Neural-network predictions for possibly hypothetical materials.

- amorphous SiO2/HfO2 with an oxide layer of Tb: ML-DFT (r2SCAN) (remark: a learned potential made the glass; this method failed a lab check; the HfO2 is largely crystalline) shift in threshold voltage -0.410 V
- Zr5Mn7 (P-3m1): ML-DFT (r2SCAN) predicted band gap E_g 0.00 eV
- Ba7Ca2Mn3P2O20 (R-3m): ML-hybrid DFT (HSE06) clamped-ion dielectric permittivity ε(∞) 3.80
- Sm2ReO5 (P4/n), (101) surface: an ML model of the study of adsorption in HSE06+D4 (starting from r2SCAN's structures) adsorption energy E_ads of OH calculated using HSE06 with the D4 dispersion correction -0.32 eV
- ordered Hg0.5Cd0.5S (I-42d): ML-TASK predicted band gap E_g 1.34 eV
- amorphous Ti38Hf32Zr16Y14 oxide: ML-r2SCAN+rVV10 (remark: a learned potential made the glass) formation energy per atom (E_form) -3.60 eV/atom
- LiVMoO6 (R3): ML-r2SCAN+rVV10 shear elastic modulus 39.0 GPa
- aluminum silicon tantalum oxide glass (Al0.72Si0.23Ta0.05O1.665): ML-hybrid DFT (HSE06) (remark: a learned potential made the glass) predicted gap with tail states 5.40 eV
- largely disordered NbBe/a-HfO2 interface: ML-DFT (r2SCAN) (remark: a learned potential made the glass) unrelaxed W_sep 3.40 J/m2
- magnesium germanide (Cmmm): ML-DFT (r2SCAN) formation enthalpy -0.23 eV/atom
- CdGe2PbF12 (P2/c): ML-hybrid DFT (HSE06) clamped-ion dielectric permittivity ε(∞) 2.37
- CsNaGa2H8 (R-3): ML-DFT (r2SCAN) shear elastic modulus 5.9 GPa